Estimates, from a fitted model

For each compound: ML-estimated band gap [electron volts]; ML-estimated rigidity [GPa]; ML-estimated thermal conductivity [W/(m K)]; ML-estimated Debye temperature [kelvin]; ML-estimated fusion temperature [kelvin]
SnZnSb1.9N0.1 is 0.25, 24, 2.47, 235, 766
GaTb2Na3Te6 is 1.55, 15, 0.75, 174, 1206
Ag0.92Cu0.08Se is 0.73, 12, 0.359, 156, 865
C2/c HgH10Ir4S2 is 2.61, 26, 3.15, 236, 724
Rb3Zn2Cl7 is 5.99, 8.0, 0.77, 180, 674
CuScAsSe3 is 0.97, 24, 1.32, 231, 1102
Pt6Ga2Ta4Se19 is 0.89, 22, 1.65, 191, 1301
AlLaBe2Te5 is 1.51, 23, 1.32, 221, 1343
NiKVO4 is 2.08, 32, 3.16, 403, 1495
P-3m1 SrCd2P1.96As0.04 is 1.40, 36, 3.49, 292, 1353
W2Fe6PrKO17 is 1.86, 60, 3.00, 450, 1522
SbTeBr is 1.35, 11, 1.04, 148, 675
Lu0.35Gd0.65VO4 is 3.63, 49, 6.6, 395, 1944
ReC4BrO4 is 2.85, 8.0, 4.01, 185, 678
GaOsO is 1.19, 100, 9.1, 364, 1768
SnInCsS4 is 2.77, 10, 0.94, 170, 1066
Tl2Ge(AsSe3)2 is 1.32, 11, 0.465, 150, 643
Al2Be3Ge6O18 is 6.54, 63, 7.6, 602, 1805
Rb0.4Na0.6GaO2 is 4.56, 35, 3.56, 394, 1580
HfLi2H6O6 is 5.93, 28, 1.80, 438, 856
Ga0.9Hg0.1Sb0.86Te0.14 is 0.64, 28, 2.91, 236, 903
Cl3O10Pb3Ru3Te2 is 1.91, 20, 1.09, 214, 1034
F-43m Zn4TeO7 is 3.45, 54, 4.33, 420, 1665
Fe2Mg3Te3O15 is 2.51, 80, 6.5, 566, 1534
FeSr3O4 is 1.91, 54, 3.01, 399, 1917
barium bromide chloride (BaBrCl) (Pnma) is 6.86, 14, 0.97, 195, 1112
BiS0.57Se0.43I is 1.37, 12, 0.59, 132, 802
barium orthogermanate (Ba2GeO4) is 5.10, 34, 2.17, 315, 1880
Cs2PdO2 is 1.77, 20, 1.56, 204, 1106
Ba2Sb7HO13.95S0.05 is 2.78, 18, 1.16, 225, 1058
CdSrBaAs2 is 1.10, 26, 1.12, 226, 1444
AgScSn0.85Ge0.15S4 is 1.54, 24, 1.07, 260, 1246